Estimates from a network trained on simulations (not simulated directly):

ML-hybrid DFT (HSE06) predicts that Ti8TaSi15O47N (P1) has a static k value of 8.8. ML-DFT (r2SCAN) predicts that Ga in dilute solid solution in fcc Ni has an E_sol relative to the pure solute element of -0.98 eV.